Machine-learning estimates, not calculations

| Crystal | Space group | Case | Method | Result |
|---|---|---|---|---|
| α-quartz SiO2 | - | one B atom in place of a host Si atom as a nearest neighbour of the O interstitial | ML-predicted HSE06 | energy lowering upon pairing, B_Si(0) + O_i(+1) → B_Si–O_i(+1) 2.11 eV |
| Si2N2O | Cmc21 | Na on the Si site beside Al on the Si site | estimated HSE06 | binding energy (positive if they attract) (Al_Si(-1) + Na_Si(0) → Al_Si–Na_Si(-1)) 0.57 eV |
| wurtzite ZnO | - | Sn_Zn-Cr_i complex | surrogate HSE06 | association energy for Sn_Zn(+1) + Cr_i(0) + e⁻ → Sn_Zn–Cr_i(0) 0.65 eV |
| zinc-blende SiGe | F-43m | Ga_Si-Be_i complex, an ordered alloy | ML-estimated HSE06 | neutral-state association energy 0.67 eV |
| cubic BN | - | substitutional Al on the B sublattice paired with an extra, interstitial Mn atom | ML-predicted HSE06 | binding energy (attraction positive) for Al_B(0) + Mn_i(-1) → Al_B–Mn_i(-1) 0.72 eV |
| θ-Al2O3 | - | complex of B substituting for Al and Sn in place of one Al atom | ML-estimated HSE06 | neutral complex dissociation energy 0.43 eV |
| rock-salt MgO | - | extra, interstitial Li atom beside an Y_Mg substitution | estimated HSE06 | binding energy (positive if they attract) (Fermi level at the valence band's top) -0.48 eV |
| monoclinic HfO2 | - | Ag_Hf-F_O complex | ML-estimated HSE06 | fixed-charge binding energy (q = +1) 0.55 eV |
| hexagonal GaN | - | Ta replacing a Ga atom paired with a Cu_i interstitial | ML-predicted HSE06 | pair binding energy for a Fermi level at the valence band's top -1.28 eV |
| fluorite CeO2 | - | La_Ce-Mo_Ce pair | surrogate HSE06 | complex binding energy for total charge -1 0.24 eV |
| 4H-SiC | - | Cl on Si's site next to P on C's site | estimated HSE06 | complex binding energy for total charge +4 -1.3 eV |
| β-Ga2O3 | - | complex of I occupying one O site and substitutional C on the Ga site at nearest-neighbour separation | ML-estimated HSE06 | stabilization energy of the pair in C_Ga(+1) + I_O(+1) → C_Ga–I_O(+2) 0.74 eV |
| monoclinic ZrO2 | P21/c | As at a site normally held by Zr and an interstitial Mn atom side by side | ML-estimated HSE06 | neutral binding energy 2.08 eV |
| HfZrO4 | Pc | nearest-neighbour configuration of one N atom in place of a host O atom and Fe occupying one Zr site, an ordered alloy | ML-estimated HSE06 | binding energy when E_F lies at mid-gap -0.06 eV |
| zinc-blende GaSb | F-43m | nearest-neighbor pair of a manganese interstitial and a Be_Ga substitution | surrogate HSE06 | binding energy for all-neutral constituents 0.94 eV |
| InGaZnO4 | P2/m | Ca_In substitutional defect adjacent to Sn occupying one In site, an ordered alloy | ML-predicted HSE06 | charge-neutral pair binding energy 2.95 eV |
| hafnon (HfSiO4) | - | Sn on Si's site next to Ta on Si's site | ML-estimated HSE06 | binding energy at E_F = the valence band's top -0.16 eV |
| wurtzite AlN | - | Fe_Al-I_N pair | ML-predicted HSE06 | binding energy when E_F lies at the conduction band's bottom 1.04 eV |
| rhombohedral LaAlO3 | - | nearest-neighbor pair of a Na atom occupying a La site and substitutional Ge on the Al sublattice | ML-HSE06 | complex binding energy for total charge -2 0.06 eV |
| cubic Y2O3 | Ia-3 | Sc on the Y sublattice directly beside a single Sb atom replacing Y | ML-estimated HSE06 | binding energy (positive if they attract) (between neutral defects) 0.18 eV |
| diamond cubic Si | Fd-3m | Co_i-O_i pair | ML-predicted HSE06 | Fermi-level-dependent binding energy at mid-gap 0.41 eV |
| cubic Sc2O3 | Ia-3 | Na on Sc's site next to Ni on Sc's site | estimated HSE06 | binding energy (positive if they attract) (Na_Sc(-1) + Ni_Sc(0) → Na_Sc–Ni_Sc(-1)) 0.97 eV |
| zinc-blende GaAs | - | one Ti atom in place of a host Ga atom with the Cd_Ga substitutional defect as its nearest neighbour | ML-estimated HSE06 | energy released by the reaction Cd_Ga(-1) + Ti_Ga(+1) → Cd_Ga–Ti_Ga(0) 0.37 eV |
| C | Fd-3m | S_C-Be_i pair | ML-estimated HSE06 | stabilization energy of the pair in S_C(+1) + Be_i(+1) → S_C–Be_i(+2) 0.03 eV |